Surrogate-model predictions for real and hypothetical materials:

With ML-r2SCAN, we obtain for the CoB3–amorphous HfO2 interface (remark: a learned potential made the glass; this method failed a lab check) an EWF of 4.11 eV.
Calculations on Lu3Fe on amorphous SiO2 with ML-r2SCAN (remark: a learned potential made the glass; this method failed a lab check) yield an EWF of 3.27 eV.
Calculations on the Os3Sb–amorphous ZrO2 interface with ML-r2SCAN (remark: a learned potential made the glass; this method failed a lab check) yield an EWF of 4.57 eV.
Calculations on the crystalline NbZrC2–amorphous HfO2 interface, interfacial oxygen 4.5 nm⁻² with ML-r2SCAN (remark: a learned potential made the glass; this method failed a lab check) yield an EWF of 3.63 eV.
Calculations on crystalline ReW on amorphous Al2O3 with 2 O/nm² between them with ML-r2SCAN (remark: a learned potential made the glass; this method failed a lab check) yield an EWF of 4.61 eV.
Calculations on Ru3Ta on amorphous HfSiO4 with ML-r2SCAN (remark: a learned potential made the glass; this method failed a lab check) yield an EWF of 4.44 eV.
With ML-r2SCAN, we obtain for the crystalline Mo3Zn–amorphous SiO2 interface (remark: a learned potential made the glass; this method failed a lab check) an EWF of 4.21 eV.
With ML-r2SCAN, we obtain for Pd3Cu on amorphous Al2O3 (remark: a learned potential made the glass; this method failed a lab check) an EWF of 4.94 eV.
Calculations on the largely disordered Al3Ir–amorphous Al2O3 interface with ML-r2SCAN (remark: a learned potential made the glass; this method failed a lab check) yield an EWF of 3.63 eV.
Calculations on the PdZn–amorphous Al2O3 interface with ML-r2SCAN (remark: a learned potential made the glass; this method failed a lab check) yield an EWF of 4.17 eV.
With ML-r2SCAN, we obtain for La3Ir on amorphous ZrO2 (remark: a learned potential made the glass; this method failed a lab check) an EWF of 3.57 eV.
With ML-r2SCAN, we obtain for the TaLu–amorphous ZrO2 interface (remark: a learned potential made the glass; this method failed a lab check) an EWF of 3.59 eV.
With ML-r2SCAN, we obtain for AuHf on amorphous SiO2 (remark: a learned potential made the glass; this method failed a lab check) an EWF of 3.99 eV.
Calculations on the Re–amorphous HfO2 interface, interfacial oxygen 7 nm⁻² with ML-r2SCAN (remark: a learned potential made the glass; this method failed a lab check) yield an EWF of 4.84 eV.
Calculations on the crystalline V3PdC4–amorphous Al2O3 interface, interfacial oxygen 2 nm⁻² with ML-r2SCAN (remark: a learned potential made the glass; this method failed a lab check) yield an EWF of 4.23 eV.
Calculations on the TlW–amorphous HfO2 interface with ML-r2SCAN (remark: a learned potential made the glass; this method failed a lab check) yield an EWF of 3.99 eV.
With ML-r2SCAN, we obtain for the HfPt–amorphous Al2O3 interface (remark: a learned potential made the glass; this method failed a lab check) an EWF of 3.93 eV.
With ML-r2SCAN, we obtain for the Pd3Mn–amorphous SiO2 interface (remark: a learned potential made the glass; this method failed a lab check) an EWF of 4.62 eV.
With ML-r2SCAN, we obtain for the AlSn–amorphous ZrO2 interface (remark: a learned potential made the glass; this method failed a lab check) an EWF of 3.73 eV.
With ML-r2SCAN, we obtain for Sc3Ti on amorphous HfO2 (remark: a learned potential made the glass; this method failed a lab check) an EWF of 3.37 eV.
With ML-r2SCAN, we obtain for the Ti3Cd–amorphous HfO2 interface (remark: a learned potential made the glass; this method failed a lab check) an EWF of 3.55 eV.
With ML-r2SCAN, we obtain for the Os3Hf–amorphous SiO2 interface (remark: a learned potential made the glass; this method failed a lab check) an EWF of 4.09 eV.
With ML-r2SCAN, we obtain for the crystalline ScN–amorphous HfO2 interface, interfacial oxygen 2 nm⁻² (remark: a learned potential made the glass; this method failed a lab check) an EWF of 4.55 eV.
Calculations on the ZrTi–amorphous HfO2 interface with ML-r2SCAN (remark: a learned potential made the glass; this method failed a lab check) yield an EWF of 3.56 eV.